Estimated by a model fitted to DFT

2H-WS2, W interstitial adjacent to a Se-for-S substitution
functional: ML-estimated DFT-HSE06
binding energy of the complex (positive means attraction) for (Se_S-W_i)^{2-} formed from Se_S^{0} + W_i^{2-}: -0.05 eV

CuAu-I ordered InGaAs2 in P-4m2, Hf on Ga's site next to In on As's site, an ordered alloy
functional: ML-estimated DFT-HSE06
binding energy of the complex (positive means attraction) for neutral pair from neutral constituents: 0.81 eV

bixbyite In2O3, W-for-In substitution adjacent to a Ca-for-In substitution
functional: ML-DFT-HSE06
binding energy of the complex (positive means attraction) for neutral pair from neutral constituents: 3.34 eV

alpha-Al2O3, interstitial F atom adjacent to a Zr-for-Al substitution
functional: surrogate DFT-HSE06
binding energy of the complex (positive means attraction) for (Zr_Al-F_i)^{2-} formed from Zr_Al^{1-} + F_i^{1-}: 0.41 eV

diamond-cubic Ge in Fd-3m, Ti on Ge's site next to interstitial C
functional: ML-DFT-HSE06
binding energy of the complex (positive means attraction) for neutral pair from neutral constituents: 0.63 eV

hexagonal GaN, N vacancy adjacent to a S-for-N substitution
functional: surrogate DFT-HSE06
binding energy of the complex (positive means attraction) for (S_N-V_N)^{0} formed from S_N^{1+} + V_N^{1-}: 1.03 eV

monoclinic ZrO2 in P21/c, interstitial Cl atom adjacent to a Mg-for-Zr substitution
functional: surrogate DFT-HSE06
binding energy of the complex (positive means attraction) for (Mg_Zr-Cl_i)^{3-} formed from Mg_Zr^{2-} + Cl_i^{1-}: 0.35 eV

hexagonal BN, interstitial H atom adjacent to a F-for-N substitution
functional: surrogate DFT-HSE06
binding energy of the complex (positive means attraction) for neutral pair from neutral constituents: 3.69 eV

rock-salt MgO, interstitial Na atom adjacent to a C-for-O substitution
functional: ML-estimated DFT-HSE06
binding energy of the complex (positive means attraction) for (C_O-Na_i)^{1+} formed from C_O^{0} + Na_i^{1+}: 0.25 eV

cubic CeO2, interstitial C atom adjacent to an interstitial C atom
functional: ML-estimated DFT-HSE06
binding energy of the complex (positive means attraction) for (C_i-C_i)^{2-} formed from C_i^{1-} + C_i^{1-}: 1.99 eV

HfSiO4 in I41/amd, Cu-for-Hf substitution adjacent to a Be-for-Hf substitution
functional: ML-DFT-HSE06
binding energy of the complex (positive means attraction) for (Be_Hf-Cu_Hf)^{5-} formed from Be_Hf^{2-} + Cu_Hf^{3-}: -1.4 eV

4H-SiC in P63mc, Pt-for-C substitution adjacent to a N-for-C substitution
functional: ML-estimated DFT-HSE06
binding energy of the complex (positive means attraction) for E_F = E_v + E_g/2: 0.38 eV

CaF2 in Fm-3m, W-for-Ca substitution adjacent to a Sc-for-Ca substitution
functional: surrogate DFT-HSE06
binding energy of the complex (positive means attraction) for (Sc_Ca-W_Ca)^{2+} formed from Sc_Ca^{1+} + W_Ca^{1+}: -0.16 eV

zircon-type ZrSiO4, Sc-for-Zr substitution adjacent to a B-for-Si substitution
functional: ML-DFT-HSE06
binding energy of the complex (positive means attraction) for neutral pair from neutral constituents: 0.92 eV

InGaZnO4 in P2/m, Hf-for-Ga substitution adjacent to an Al-for-In substitution, ordered alloy structure
functional: estimated DFT-HSE06
binding energy of the complex (positive means attraction) for neutral pair from neutral constituents: 0.14 eV

2H-MoS2 in P63/mmc, Cl on S's site next to Fe on Mo's site
functional: estimated DFT-HSE06
binding energy of the complex (positive means attraction) for E_F = E_v + E_g/2: 0.11 eV

C in Fd-3m, interstitial Cu atom adjacent to a substitutional F dopant
functional: ML-predicted DFT-HSE06
binding energy of the complex (positive means attraction) for (F_C-Cu_i)^{1-} formed from F_C^{1-} + Cu_i^{0}: 4.77 eV

wurtzite AlN, Zn-for-Al substitution adjacent to an I-for-N substitution
functional: ML-predicted DFT-HSE06
binding energy of the complex (positive means attraction) for (I_N-Zn_Al)^{2+} formed from I_N^{2+} + Zn_Al^{0}: 0.96 eV

cubic GaSb, Sb vacancy adjacent to a C-for-Sb substitution
functional: ML-DFT-HSE06
binding energy of the complex (positive means attraction) for neutral pair from neutral constituents: 0.95 eV

c-Si, interstitial O atom adjacent to an interstitial Cu atom
functional: estimated DFT-HSE06
binding energy of the complex (positive means attraction) for (Cu_i-O_i)^{0} formed from Cu_i^{0} + O_i^{0}: 0.24 eV

Si2N2O in Cmc21, Cu-for-Si substitution adjacent to an As-for-Si substitution
functional: ML-estimated DFT-HSE06
binding energy of the complex (positive means attraction) for (As_Si-Cu_Si)^{1+} formed from As_Si^{1+} + Cu_Si^{0}: 0.49 eV

zinc-blende GaP in F-43m, O-for-P substitution adjacent to a Ni-for-Ga substitution
functional: ML-estimated DFT-HSE06
binding energy of the complex (positive means attraction) for (Ni_Ga-O_P)^{2-} formed from Ni_Ga^{1-} + O_P^{1-}: 0.19 eV

Cu2O in Pn-3m, interstitial K atom adjacent to a Cu vacancy
functional: ML-DFT-HSE06
binding energy of the complex (positive means attraction) for (V_Cu-K_i)^{0} formed from V_Cu^{1-} + K_i^{1+}: 1.66 eV

m-HfO2, interstitial Co atom adjacent to a C-for-Hf substitution
functional: surrogate DFT-HSE06
binding energy of the complex (positive means attraction) for (C_Hf-Co_i)^{2-} formed from C_Hf^{2-} + Co_i^{0}: 2.39 eV